Estimated by a model fitted to DFT

- Ibam Ti6Ge5(010) on I4/mmm Y2BiO2(001): ML-predicted r2SCAN+rVV10 interface separation energy 2.48 J/m²
- P63/mmc Ti3Al(0001) on Pbcn V2C(010): ML-predicted r2SCAN+rVV10 interface separation energy 4.74 J/m²
- I-42d CuAlTe2(001) on P63/mmc SrCuAs(10-10): ML-predicted r2SCAN+rVV10 interface separation energy 1.21 J/m²
- I41/a CaWO4(112) on Pnma ScAlO3(100): ML-predicted r2SCAN+rVV10 interface separation energy 1.29 J/m²
- In(110) deposited on ErMg(110): ML-predicted r2SCAN+rVV10 interface separation energy 2.01 J/m²
- Cmcm HfTe5(010) on Im-3m Fe(110): ML-predicted r2SCAN+rVV10 interface separation energy 1.52 J/m²
- NbGa3(001) deposited on TaSi2(10-10): ML-predicted r2SCAN+rVV10 interface separation energy 3.11 J/m²
- P63/mmc AuSn(10-11) on P63/mmc Sc2O2S(0001): ML-predicted r2SCAN+rVV10 (remark: this method failed a lab check: work of separation) interface separation energy 0.52 J/m²